# Machine-learning estimates (not calculations)

orthorhombic VAg₂CsSe₃S (Ama2, No. 40) by ML-r2SCAN+rVV10, quasi-harmonic to first order -> mean linear thermal expansion at 300 K by r2SCAN 21.3 10⁻⁶/K
cubic scandium dodecaboride by ML-r2SCAN, quasi-harmonic to first order -> mean linear thermal expansion at 300 K by r2SCAN 4.7 10⁻⁶/K